Machine-learning estimates, not calculations

| Crystal | Functional | Remark | Interfacial work of separation [J m-2] |
|---|---|---|---|
| Pm-3m ErMg(111) on P6/mmm YCu5(11-21) | ML-r2SCAN+rVV10 | - | 2.75 |
| LaCu2(10-11) on Xe(111) | ML-r2SCAN+rVV10 | this method failed a lab check: work of separation | 0.22 |
| Pm-3m HoTl(111) on Fm-3m LaN(100) | ML-r2SCAN+rVV10 | this method failed a lab check: work of separation | 1.4 |
| P6/mmm SrAg5(0001) on P4/mcc NbTe4(100) | ML-r2SCAN+rVV10 | - | 1.23 |
| MoP(10-11) on ε-GaSe(0001) | ML-r2SCAN+rVV10 | this method failed a lab check: work of separation | 0.73 |
| Cu15Si4(110) on Ni3Si(110) | ML-r2SCAN+rVV10 | - | 4.27 |
| P21/m PbTi3O7(100) on I-42d CuGaS2(110) | ML-r2SCAN+rVV10 | - | 0.64 |
| I4/mmm Ba4As2O(101) on I-42d CuBS2(103) | ML-r2SCAN+rVV10 | - | 1.27 |
| RbF(100) on RbN3(001) | ML-r2SCAN+rVV10 | - | 0.17 |
| LaH2(111) on NaAlF4(010) | ML-r2SCAN+rVV10 | this method failed a lab check: work of separation | 0.41 |
| Nb(110) on Ir2P(110) | ML-r2SCAN+rVV10 | - | 4.98 |
| KLaTe2(0001) on cubic HfO2(111) | ML-r2SCAN+rVV10 | - | 0.25 |